Surrogate-model predictions for real and hypothetical materials:

Calculations on L10 platinum manganese (101) on top of cubic silicon(111) with ML-r2SCAN+rVV10 with HSE06 band edges (remark: this method failed a lab check) yield an electron barrier height of 0.65 eV.

With ML-r2SCAN with HSE06's shift, we obtain for Al$_{14.1}$Sr$_{10.9}$Ta$_{7.8}$Sc$_{6.2}$O$_{60.9}$ glass (remark: a learned potential made the glass; this method failed a lab check) a predicted optical band gap E$_g$ from the Tauc plot of 5.34 eV.

Calculations on monoclinic Ca2 Ge3 O8 [C2] with ML-DFT-r2SCAN (remark: without LO-TO splitting) yield a highest-frequency Γ mode without LO–TO splitting of 795 1/cm.

Calculations on cubic Cr1 S4 Sc2 [Fd-3m] with ML-DFT-PBEsol yield a ρ(300 K) of 81 uOhm cm.

Calculations on the (001) surface of orthorhombic calcium indate [Pnma] with ML-DFT-r2SCAN yield a surface energy γ of 1.16 J m-2.

Calculations on cubic copper tantalum selenide (110) covered by cubic potassium oxide (110) with ML-r2SCAN+rVV10 with HSE06 band edges yield a VBO (film − the substrate) of 0.53 eV.

With ML-DFT-r2SCAN, we obtain for hexagonal Ba7 F12 H2 [P-6] an electron effective mass of 1.92 m₀.

With ML-DFT-r2SCAN, we obtain for amorphous Ge31Te47Se22 (remark: a learned potential made the glass) an ε$_s$ of 18.8.

Calculations on tetragonal Au2 O4 Zn1 [I4$_1$/amd] with ML-DFT-HSE06 (remark: without LO-TO splitting) yield a highest-frequency Γ mode without LO–TO splitting of 673 1/cm.

With ML-DFT-r2SCAN, we obtain for the (10-10) surface of trigonal Al1 Fe1 K2 O4 [P-3m1] a ΔE_H* (r2SCAN) of -0.33 eV.

With ML-DFT-r2SCAN, we obtain for the neutral point defect V$_\text{Li}$ in monoclinic Ge4 Li7 O22 Ti4 [Cm] (Li-rich) a defect formation energy of 4.05 eV.

Calculations on an Al$_{0.0625}$Ga$_{0.9375}$As$_{0.375}$P$_{0.625}$/Ga$_{0.4375}$Al$_{0.5625}$As heterostructure, coherently strained to (001)-oriented GaAs with ML-HSE06 with spin–orbit coupling (remark: this method failed a lab check) yield a CBO (second layer − the first layer) of 0.13 eV.